These notes report only estimates from a machine-learned model of what the named methods would give, not calculations or measurements. Some random noise has been added.

With exchange and correlation described by estimated HSE06, the defect-defect binding energy for Bi on the Mo sublattice and the N adatom in adjacent positions in the monolayer MoTe2 lattice (remark: all defects neutral) is 0.9 eV.
We report the estimated HSE06 E$_{bind}$ (neutral pair from neutral constituents, energy released on pairing) for $\mathrm{Be_{Ge}}$-$\mathrm{W_{i}}$ in diamond-cubic germanium as 1.7 eV.
[estimated HSE06] The binding energy (positive if they attract) (between neutral defects) for the rhenium-selenium pair (Re(Ca)–Se(F)) in fluorite CaF₂ is 5.8 eV.
Estimated HSE06 | the Mg-Se pair (Mg_{Si}–Se_{Ge}) in zinc-blende SiGe (ordered mixed crystal) | complex binding energy (neutral defects, isolated defects minus complex) | about 2.8 eV
Modelling an interface holding B at 0.31 monolayer coverage between Al3Sc(111) and SiC(11-20) (4H structure) (remark: not checked against measurements) with estimated r²SCAN, one finds that the impurity-modified work of separation is 2.6 J/m2.
Estimated HSE06 | Ta on Si's site next to Te on C's site in 4H-SiC (P63mc) | binding energy of the complex (neutral defects, energy cost of separating the pair) | 1.2 eV
In the case of a substitutional Ga atom at the Si(110) face beneath a layer of Ta5B6 (remark: an idealized interface), the segregation energy from estimated r²SCAN is -0.7 eV.
